All results below come from a machine-learned surrogate that estimates what the named method would give; none is a calculation or measurement. Some random noise has been added.

Estimated r2SCAN segregation energy (negative when the best interface site is more stable than a site inside the semiconductor) for the Cu_i defect located at the Si(001)/amorphous In0.9P0.1O1.6 boundary (remark: an idealized interface; a learned potential made the glass): -0.2 eV.
Here the dopant segregation energy (positive if the dopant prefers the semiconductor interior to every interface site) for interstitial O at the junction of Pt and Si(111) (remark: an idealized interface) is given by estimated r2SCAN as about -1.0 eV.
Q: What is the estimated r2SCAN interfacial dopant segregation energy for substitutional As on the Si site at the Si(110) face beneath a layer of V3Si (remark: an idealized interface)? A: -0.75 eV.
Based on estimated r2SCAN, the segregation energy (final minus initial energy as the dopant leaves the semiconductor interior for the best interface site) for the Ru interstitial at the interface between Ag and Ge(001) (remark: an idealized interface) is estimated at -1.70 eV.
Result for an interstitial Nb atom at the buried interface of V3Pt-covered Ge(110) (remark: an idealized interface), estimated r2SCAN level, bulk-to-interface transfer energy (dopant energy at the best interface site minus that in the semiconductor): about -2.1 eV.
If estimated r2SCAN is used for the Cl_i defect at the Si(001) face beneath a layer of Be5Au (remark: an idealized interface), the resulting segregation energy (best interface site versus semiconductor bulk, negative values favour pile-up) is -3.8 eV.
For one B atom in place of a host Si atom at the interface between ZrIr3 and SiGe(001) (remark: an idealized interface), the interfacial segregation energy expected from estimated r2SCAN is about -1.2 eV.
The estimated r2SCAN prediction for the segregation energy of substitutional B on the Ge site at the Y5Si3/Ge(001) interface (remark: an idealized interface) is -0.8 eV.
Our estimated r2SCAN estimate of the segregation energy (minimum dopant energy over interface sites minus its energy within the semiconductor) for Ru on SiGe(001) with Mn at an interstitial site at the interface (remark: an idealized interface) is -2.74 eV.
For substitutional Sb on the Ge site at the interface of Zr3Si2 on Ge(111) (remark: an idealized interface), the segregation energy (negative when the best interface site is more stable than a site inside the semiconductor) expected from estimated r2SCAN is -1.4 eV.
